Estimates for ideal, clean interfaces

According to ML-r2SCAN+rVV10, ZrGe2 (010) (Cmcm) with a PdCu3 (111) (Pm-3m) overlayer has a work per unit area to separate the interface into two free surfaces of 3.1 J m⁻².
At the ML-r2SCAN+rVV10 level, P4/mmm BaNb4O6(001) on P42/mnm FeF2(001) (remark: this method failed a lab check: work of separation) shows a work per unit area to separate the interface into two free surfaces of 1.4 J m⁻².